These calculated values have been blurred a little, so none is exact

One C atom in place of a host N atom and one B atom in place of a host Si atom on neighbouring sites in β-Si3N4 was studied in approximate HSE06, where its +1/0 ionization level above the VBM equals 1.9 eV.

The As-on-Si substitution and one As atom in place of a host Si atom side by side in alpha-quartz SiO2 was studied in approximate HSE06 (remark: the host may rearrange around As_Si–As_Si(0); the host may rearrange around As_Si–As_Si(-2)), where its transition level for 0/-2 relative to the VBM equals 5.33 eV.